Machine-learning estimates, not calculations

We ran surrogate HSE06 hybrid DFT on a nearest-neighbor Ni_B–Ga_B pair in cubic boron arsenide (F-43m, cubic) and found that its E_bind for neutral defects (positive means attraction) is 0 eV.

When a nearest-neighbor Cu_i–Vac_Al pair in alpha-aluminum oxide is calculated with ML-HSE06 hybrid DFT, the E_bind for Vac_Al′ + Cu_i^{••} -> (Vac_Al-Cu_i)^{•} (positive means attraction) is 3.64 eV.

We ran estimated HSE06 hybrid DFT on a nearest-neighbor Hf_Ga–C_P pair in zinc-blende gallium phosphide and found that its E_bind for C_P′ + Hf_Ga^{•} -> (C_P-Hf_Ga)^{×} (positive means attraction) is 0.58 eV.

We ran estimated HSE06 hybrid DFT on Zr migration by the interstitial mechanism in YOF (R-3m) (rhombohedral, charge +2) and found that its migration barrier is 1.82 eV.

We ran surrogate HSE06 hybrid DFT on migration of the chromium interstitial in diamond-cubic carbon (q=+1) and found that its migration barrier is 2.08 eV.

When germanium-vacancy-assisted migration of germanium-site tin in diamond-cubic germanium (q=0) is calculated with ML-estimated HSE06 hybrid DFT, the migration barrier is 1.11 eV.

When a nearest-neighbor O_i–C_O pair in bixbyite indium(III) oxide is calculated with ML-predicted HSE06 hybrid DFT, the E_bind for C_O^{••} + O_i^{×} -> (C_O-O_i)^{••} (positive means attraction) is 3.83 eV.

We ran ML-r2SCAN meta-GGA on migration of the silicon interstitial in rhombohedral lithium tantalate (q=0) and found that its migration barrier is 0.96 eV.

When a nearest-neighbor Zr_Sn–Na_Sn pair in rutile tin dioxide is calculated with ML-estimated HSE06 hybrid DFT, the E_bind for Na_Sn^{•} + Zr_Sn^{×} -> (Na_Sn-Zr_Sn)^{•} (positive means attraction) is 0.75 eV.

We ran ML-r2SCAN meta-GGA on magnesium-vacancy-assisted migration of magnesium-site iron in rock-salt magnesium oxide (q=0) and found that its migration barrier is 2.62 eV.

When O on N's site next to Sc on Si's site in beta-Si3N4 (P63/m) is calculated with ML-estimated HSE06 hybrid DFT, the E_bind for O_N′ + Sc_Si′ -> (O_N-Sc_Si)′′ (positive means attraction) is 0.08 eV.

We ran ML-predicted HSE06 hybrid DFT on a nearest-neighbor Cu_i–Mg_Ga pair in monoclinic gallium(III) oxide and found that its E_bind for Fermi energy at the conduction band edge (positive means attraction) is 0.63 eV.